Formula, Symmetry, Case, Functional, Remark, Result
a-Al0.56Si0.38Sr0.06O1.468N0.128, -, -, ML-r²SCAN, a learned potential made the glass, estimated E_gap (incl. tail states) 3.78 eV
Ag, -, W at infinite dilution, ML-r²SCAN, -, ΔH_sol (elemental solute reference) 3.40 eV
ThIrGe3, #107, -, ML-r²SCAN, -, intrinsic resistivity at 300 K 35.7 uOhm cm
Li4GaAgSe4, #7, "Ag_Ga + Ga_Ag antisite pair, charge: 0", ML-r2SCAN+rVV10, -, formation energy of a pair of neighbouring anti-site defects 1.38 eV